Surrogate-model predictions

{"compound": "wurtzite AlN", "space_group": "P63mc", "system": "La on Al's site next to Ti on Al's site", "method": "ML-predicted HSE06", "Eb ((La_Al-Ti_Al)^× from La_Al^× + Ti_Al^×, isolated defects minus complex) [eV]": 0.2}
{"compound": "3C-SiC", "system": "C-site P neighboring C-site vanadium", "method": "surrogate HSE06", "Eb ((P_C-vanadium_C)^× from P_C^• + vanadium_C^× + e⁻, isolated defects minus complex) [eV]": 0.14}